# Values estimated by a neural network for possibly hypothetical materials

According to ML-r²SCAN, CuLa$_2$SbS$_5$ (Ima2, No. 46) has a max. energy harvesting FoM of 2.0 GPa.
According to ML-r²SCAN, Hf$_4$Ba$_2$O$_9$F$_2$ (C2/m, No. 12) (T/K = 300) has a C$_V$ of 2.3 MJ/(m³ K).
According to ML-r2SCAN+rVV10, NaAuS$_2$O$_8$ (C2/m, No. 12) has an average volume per atom of 13 Å³ per atom.
At the ML-r2SCAN+rVV10 level, P63/mmc Co(0001) on P-3m1 BaMg2Sb2(10-11) shows a potential step due to the interface dipole of 2.2 eV.
At the ML-r²SCAN level, AlAu$_4$La$_2$Si$_3$ (P$\bar{4}$m2, No. 115) shows a percentage of solar radiation absorbed by an opaque slab of 44 %.
According to ML-r2SCAN+rVV10 shifted to the HSE06 gap, RuNi$_7$I$_{12}$ (R$\bar{3}$, No. 148) has a photon energy at which the direct absorption coefficient reaches 1 μm⁻¹ of 1.9 eV.
At the ML-r²SCAN level, GaCu$_3$Y$_4$ (Pmm2, No. 25) shows an absorption cross section per particle volume (C$_{abs}$/V) for a small sphere immersed in water, 400 to 700 nm of 28 μm²/μm³.
At the ML-r²SCAN level, Sc$_2$Hf$_3$SrGe$_6$N$_{14}$ (P$\bar{1}$, No. 2) (T/K = 300) shows a median velocity of the phonons responsible for heat conduction of 2.9 km/s.
According to ML-r2SCAN+rVV10, tetragonal Rb4OIBr (I4mm, No. 107) has an estimated E$_{gap}$ with SO coupling of 1.1 eV.
According to ML-r2SCAN shifted to the HSE06 gap, CuSc2F8 (C2/m) has a theoretical maximum power conversion efficiency of a 0.5 μm thick solar cell from direct absorption of 0 %.
According to ML-r²SCAN, Y3CoPd2Sc2Sn (Amm2) has a reflectance at a wavelength of 633 nm of 51 %.
According to ML-r²SCAN, Pt$_3$IrNi$_3$Al (Pmm2, No. 25) has a maximum magnetic moment on an individual atom of 0.8 μB.